Q: What does ML-DFT-r2SCAN give for amorphous Si93Al7 oxynitride with 19% N (remark: a learned potential made the glass)?
A: The ΔE_f is -2.5 eV per atom.